Estimated by a model fitted to DFT

formula; method; remark; work of interfacial separation [J m⁻²]
Im-3m W(110) on Pm-3m YbHg(111); ML-estimated r²SCAN+rVV10; -; 2.61
Fm-3m Cs2GeF6(110) on P4/nmm AcOBr(001); ML-estimated r²SCAN+rVV10; -; 0.33
Pbam Ca2SnO4(010) on C2/c SnNb2O6(100); ML-estimated r²SCAN+rVV10; -; 1.28
WSi₂ (101) [I4/mmm]/BaTiF₆ (01-12) [R-3m]; ML-estimated r²SCAN+rVV10; this method failed a lab check: work of separation; 0.55